Output of a DFT surrogate for possibly hypothetical materials (not calculations):

| formula | symmetry | method | result |
|---|---|---|---|
| Y₈Ni₃SiSe₃ | R3̄m | ML-r²SCAN+rVV10 | plasma frequency 2.02 eV |
| Ca₄Sc₄Ge₃CF₄ | R3̄m | ML-r2SCAN meta-GGA | plasma frequency 1.11 eV |
| Sr₂BiN₂ | I4₁/amd | ML-r2SCAN meta-GGA | plasma frequency 2.18 eV |
| CaAlTi | P4/nmm | ML-r2SCAN meta-GGA | plasma frequency 2.48 eV |
| Hf₁₄Zr₉Al₃N₅ | Pm | ML-r2SCAN meta-GGA | plasma frequency 2.19 eV |
| ZrCrFe | Amm2 | ML-r2SCAN meta-GGA | plasma frequency 1.91 eV |
| HfZrRh₄Zn₂ | P4/mmm | ML-r2SCAN meta-GGA | plasma frequency 2.65 eV |
| SrY₄ | I4/m | ML-r2SCAN meta-GGA | plasma frequency 1.78 eV |
| Ba2Ge4ZnSn3 | P-4m2 | ML-r2SCAN meta-GGA | plasma frequency 4.96 eV |
| RhCu₂Ga₇ | P4/mnc | ML-r2SCAN meta-GGA | plasma frequency 3.99 eV |
| V2DyB2 | Immm | ML-r2SCAN meta-GGA | plasma frequency 3.44 eV |
| Sc₅YAg₄ | P4/mmm | ML-r2SCAN meta-GGA | plasma frequency 3.79 eV |
| Nd9Sm3Mn4N2O2 | P4mm | ML-r²SCAN+rVV10 | plasma frequency 1.81 eV |
| Ca3Rh2O3 | Cmcm | ML-r2SCAN meta-GGA | plasma frequency 3.32 eV |
| Y₆Al₅Bi₃As₁₁ | P6̄ | ML-r2SCAN meta-GGA | plasma frequency 2.45 eV |
| Fe5Pt6Ga | P2/m | ML-r²SCAN, from the Fermi surface | mean plasma frequency 5.25 eV |
| MoCr₂Ge | P4₂/mmc | ML-r2SCAN meta-GGA | plasma frequency 3.84 eV |
| HfScMoCo | P4mm | ML-r2SCAN meta-GGA | plasma frequency 4.20 eV |
| Y₃RhC₄ | Immm | ML-r2SCAN meta-GGA | plasma frequency 2.88 eV |
| Ga₃Rh₂Zn₃ | P6̄2m | ML-r2SCAN meta-GGA | plasma frequency 5.17 eV |
| Y₂Zr₃Ga₄ | F222 | ML-r2SCAN meta-GGA | plasma frequency 2.21 eV |
| CaCrP₂ | R3̄m | ML-r2SCAN meta-GGA | plasma frequency 2.97 eV |
| YbMnH₃ | Pm3̄m | ML-r2SCAN meta-GGA | plasma frequency 2.01 eV |
| Sr₆IrO₂ | C2/c | ML-r²SCAN+rVV10 | plasma frequency 1.63 eV |
| Cr4VTe3 | I4/mmm | ML-r²SCAN+rVV10 | plasma frequency 2.39 eV |
| InCo₅S₈ | F4̄3m | ML-r2SCAN meta-GGA | plasma frequency 1.28 eV |
| Ca₅Y₃SbPd₂Au₉ | Cm | ML-r2SCAN meta-GGA | plasma frequency 3.24 eV |
| Fe₇ZnAl₄ | P3̄m1 | ML-r2SCAN meta-GGA | plasma frequency 5.47 eV |
| CuAsF6 | Fm-3m | ML-r2SCAN meta-GGA | plasma frequency 0.84 eV |
| Mg₄ScAl₁₈Ni₆Mo₃ | P3m1 | ML-r2SCAN meta-GGA | plasma frequency 2.51 eV |
| Y₂OsPd₃Al₄ | P4̄m2 | ML-r2SCAN meta-GGA | plasma frequency 4.10 eV |
| NbMoB₂ | Pmc2₁ | ML-r2SCAN meta-GGA | plasma frequency 5.48 eV |